Calculated results with some random noise added

bixbyite indium sesquioxide (Ia3̄), V_O–V_O center by approximate hybrid DFT (HSE06) -> (+2/+4) CTL above the VBM 1.63 eV
4H-silicon carbide, V_Si–Ti_Si center by approximate hybrid DFT (HSE06) (remark: Ti_Si–v_Si(0) can rearrange into a lower defect; Ti_Si–v_Si(-1) can rearrange into a lower defect; Ti_Si–v_Si can rearrange into a lower defect) -> (-1/0) CTL above the VBM 1.51 eV
monoclinic ZrO2 (P21/c), Si on Zr's site next to interstitial F by approximate hybrid DFT (HSE06) (remark: Si_Zr–F_i(+1) can rearrange into a lower defect; Si_Zr–F_i can rearrange into a lower defect; the host may rearrange around Si_Zr–F_i(+1); the host may rearrange around Si_Zr–F_i(+2)) -> (+1/+2) CTL above the VBM 0.81 eV
beta-silicon nitride (P6₃/m), V_N–O_N center by approximate hybrid DFT (HSE06) (remark: O_N–v_N(+4) may not be converged; at or just beyond a band edge in HSE06) -> (+2/+4) CTL above the VBM -0.03 eV
wurtzite beryllia, V_O–V_O center by approximate hybrid DFT (HSE06) -> (-1/0) CTL above the VBM 8.17 eV
HfO2 (Pca21), Si on Hf's site next to a vacancy of O by approximate hybrid DFT (HSE06) -> (-1/0) CTL above the VBM 4.15 eV
β-gallia (C2/m), V_Ga–Be_Ga center by approximate hybrid DFT (HSE06) (remark: Be_Ga–v_Ga(0) can rearrange into a lower defect; Be_Ga–v_Ga can rearrange into a lower defect) -> (-2/0) CTL above the VBM 1.52 eV
IGZO (InGaZnO₄) (P2/m), Hᵢ–W_In center, chemically ordered alloy by approximate hybrid DFT (HSE06) (remark: at or just beyond a band edge in HSE06) -> (+1/+2) CTL above the VBM 2.47 eV
α-Al2O3 (R-3c), La on Al's site next to interstitial O by approximate hybrid DFT (HSE06) -> (+1/+2) CTL above the VBM 0.95 eV
2H-molybdenum(IV) sulfide (P6₃/mmc), V_Mo–Ti_Mo center by approximate hybrid DFT (HSE06) -> (-2/-1) CTL above the VBM 1.07 eV
wurtzite GaN (P63mc), Ca on Ga's site next to Li on Ga's site by approximate hybrid DFT (HSE06) -> (-3/-2) CTL above the VBM 2.3 eV
HfSiO4 (I41/amd), P on Si's site next to Ti on Hf's site by approximate hybrid DFT (HSE06) (remark: P_Si–Ti_Hf(-5) may not be converged) -> (-5/-3) CTL above the VBM 6.98 eV
CaF2 (Fm-3m), O on F's site next to a vacancy of F by approximate hybrid DFT (HSE06) -> (-1/0) CTL above the VBM 7.99 eV
zirconium orthosilicate (ZrSiO₄) (I4₁/amd), Hᵢ–V_O center by approximate hybrid DFT (HSE06) (remark: the atom fills the vacancy) -> (+1/+3) CTL above the VBM 2.2 eV
diamond cubic silicon (Fd3̄m), V_Si–C_Si center by approximate hybrid DFT (HSE06) -> (-1/0) CTL above the VBM 0.89 eV
rhombohedral lanthanum aluminum oxide (R3̄c), N_O–Mg_Al center by approximate hybrid DFT (HSE06) (remark: Mg_Al–N_O(+1) has rearranged away from the named sites; the host may rearrange around Mg_Al–N_O(+1)) -> (+1/+2) CTL above the VBM 1.14 eV
C (Fd-3m), interstitial H by approximate hybrid DFT (HSE06) -> (0/+1) CTL above the VBM 1.08 eV
bixbyite yttrium(III) oxide, V_Y–Ge_Y center by approximate hybrid DFT (HSE06) (remark: the host may rearrange around Ge_Y–v_Y(+1)) -> (-2/+1) CTL above the VBM 1.78 eV
wurtzite aluminum nitride, Zn_Al–Si_Al center by approximate hybrid DFT (HSE06) -> (0/+1) CTL above the VBM 0.59 eV
HZO (HfZrO₄) (Pc), V_O–N_O center, chemically ordered alloy by approximate hybrid DFT (HSE06) (remark: a level of N_O–v_O may be missing) -> (0/+1) CTL above the VBM 4.12 eV
2H-WS2 (P63/mmc), S vacancy by approximate hybrid DFT (HSE06) -> (-1/0) CTL above the VBM 1.32 eV
alpha-quartz silicon dioxide (P3₂21), Naᵢ–N_O center by approximate hybrid DFT (HSE06) -> (0/+1) CTL above the VBM 2.58 eV
sinoite (disilicon dinitride oxide), O_N–Al_Si center by approximate hybrid DFT (HSE06) -> (0/+1) CTL above the VBM 0.14 eV
hexagonal lanthanum(III) oxide (P3̄m1), Y_La by approximate hybrid DFT (HSE06) -> (0/+1) CTL above the VBM 0.38 eV